ML-DFT-r2SCAN gives amorphous SiSrAlOx (Si:Sr:Al = 53:24:23) (remark: a learned potential made the glass) an energy of formation per atom of -3.10 eV atom⁻¹. ML-DFT-r2SCAN gives the (021) surface of NbMg2Ga (space group Cmcm) a surface energy σ of 1.23 J m-2. ML-r2SCAN+rVV10 with HSE06 band edges predicts that Rb on Cd's site in RbCdCl3 (space group Pnma) (in the growth that favours it most) (remark: further charges may be stable) has a defect formation energy at mid-gap of 1.12 eV. ML-r2SCAN+rVV10 predicts that Tl2ReTcS4 (space group P-1) has a K0 of 38.1 GPa. ML-r2SCAN+rVV10 gives C4H4BrKN2O3 (space group P21/c) an electron band mass of 9.7 m_0. ML-DFT-r2SCAN gives TiNiCoGa (space group F-43m) an ωp of 2.61 eV. ML-r2SCAN+rVV10 predicts that RbTlGa2Cl8 (space group R-3) has an electron band mass of 0.75 m_0. ML-r2SCAN+rVV10 with HSE06 band edges predicts that monoclinic Pd7Se2(001) on a tetragonal Zr3GeO8(101) substrate (remark: this method failed a lab check) has a φBn of 2.67 eV. ML-r2SCANh predicts that BiLaBaS2O2 (space group Cmm2) has an estimated energy band gap of 2.45 eV. ML-DFT-r2SCAN predicts that Nb2Hg2O7 (space group C2/m) has a hole eff. mass of 1.58 m_0. ML-DFT-r2SCAN gives bismuth dissolved at low concentration in Mo an enthalpy of solution from the pure element of 2.33 eV. ML-r2SCAN+rVV10 predicts that amorphous Sn–Si–Se (39 at.% Sn, 25 at.% Si and 36 at.% Se) (remark: a learned potential made the glass) has a modulus of elasticity in tension of 34.8 GPa. ML-DFT-r2SCAN gives the copper–germanium anti-site defect pair in CuScGe (space group I4/mmm) (charge: 0) an E_f (close antisite pair) of 1.65 eV. ML-DFT-r2SCAN gives InNi2Zr2Sb (space group Pm) a formation energy from the elements of -0.73 eV atom⁻¹. ML-HSE06 with spin–orbit coupling gives the In0.5625Ga0.4375As0.125P0.875/Al0.75Ga0.25As0.8125P0.1875 interface (substrate: Ge(001)) (remark: this method failed a lab check) a valence band step from the second layer to the first layer of 0.10 eV. ML-r2SCAN+rVV10 with HSE06 band edges gives an As-on-S substitution in SnS2 (space group R-3m) (in the growth environment that most promotes this defect) (remark: further charges may be stable) a defect formation energy at mid-gap of 1.43 eV.